{"compound": "InGaP (56.25% In)/Al0.1875Ga0.8125As0.5P0.5 on a (001) AlAs0.1875P0.8125 substrate", "method": "ML-HSE06 with spin–orbit coupling", "remark": "this method failed a lab check", "valence band discontinuity ΔEv (positive if higher in In0.5625Ga0.4375P) [eV]": -0.03}